Properties predicted by machine learning for materials that may not exist

We ran ML-r2SCAN on monoclinic Ca₅CdO₆ (No. 12) (calculated at 300 K) and found that its κ_L (isotopically pure) is 8.4 W/mK.
When orthorhombic BiInMgS₄ (No. 74) is calculated with ML-r2SCAN, the shear elastic modulus is 25.3 GPa.